Surrogate-model predictions (not calculations)

When the a-SiO<sub>2</sub>/a-HfO<sub>2</sub> interface with Sc–Te oxide interlayer (cation ratio 75:25) is calculated with ML-r2SCAN meta-GGA (remark: a learned potential made the glass; this method failed a lab check; the HfO2 is largely crystalline), the ΔVt is -0.282 V.

We ran ML-r2SCAN+rVV10 on a-Si<sub>26.7</sub>B<sub>9.4</sub>O<sub>56.9</sub>N<sub>7</sub> (remark: a learned potential made the glass) and found that its Young's modulus is 64 GPa.

We ran ML-r2SCAN+rVV10 on magnesium antimonate (space group R3, no. 146) and found that its shear modulus of elasticity is 103 GPa.

When amorphous Y/Al-doped Ta<sub>2</sub>O<sub>5</sub> (22 cation % Y and 2 cation % Al) is calculated with ML-r2SCAN+rVV10 (remark: a learned potential made the glass), the energy of formation is -3.22 eV atom⁻¹.

We ran ML-r2SCAN+rVV10 on RbLi5As2 (space group P3m1) and found that its conduction-band effective mass is 0.248 mₑ.

When the cubic ZrC(100)/orthorhombic Rh<sub>2</sub>S<sub>3</sub>(001) interface, lattice match 2 is calculated with ML-r2SCAN+rVV10 (remark: this method failed a lab check), the interface separation energy is 1.52 J/m².

When Ca<sub>2</sub>P<sub>6</sub>Si<sub>6</sub>Zn<sub>3</sub> (space group P2/c, no. 13) is calculated with ML-r2SCAN+rVV10, the conduction-band effective mass is 0.42 mₑ.

We ran ML-r2SCAN meta-GGA on Nd3AlGe3 (space group Cmcm) and found that its shear modulus of elasticity is 46.4 GPa.

When Pb(111) on NaTaO3(120) (orthorhombic perovskite structure) is calculated with ML-r2SCAN+rVV10 with HSE06 band edges, the Φ<sub>Bn</sub> is -0.06 eV.

We ran ML-DFT (PBEsol) on MoRe3C2 (space group P63/mmc) and found that its bulk modulus B<sub>0</sub> is 367 GPa.

We ran ML-r2SCAN+rVV10 on Ge<sub>3</sub>Te<sub>6</sub>Tm<sub>2</sub> (10-2) (space group C2, no. 5) and found that its specific surface energy is 0.42 J/m².

We ran ML-HSE06 hybrid DFT on Bi<sub>2</sub>O<sub>13</sub>P<sub>4</sub> (space group C2/c, no. 15) and found that its static dielectric constant ε<sub>0</sub> is 13.2.

We ran ML-DFT (PBEsol) on the (10-12) surface of Sr2Ga2GeSi (space group P63mc) and found that its specific surface energy is 0.84 J/m².

When antisite Zn on the In sublattice (Zn<sub>In</sub>) in AlInO<sub>4</sub>Zn (space group Cmcm, no. 63) is calculated with ML-HSE06 hybrid DFT (remark: further charges may be stable), the (0/−) CTL above the VBM is 0.70 eV.

We ran ML-HSE06 + spin-orbit coupling on Al0.75Ga0.25As/GaP on Ge(110) (remark: this method failed a lab check) and found that its valence band discontinuity ΔE<sub>v</sub> (positive if higher in Al<sub>0.75</sub>Ga<sub>0.25</sub>As) is -0.09 eV.

When the orthorhombic RuSb<sub>2</sub>(110)/tetragonal PrOCl(001) heterojunction is calculated with ML-r2SCAN+rVV10 with HSE06 band edges (remark: 4f levels left out), the valence band discontinuity ΔE<sub>v</sub> (positive if higher in RuSb<sub>2</sub>) is 2.97 eV.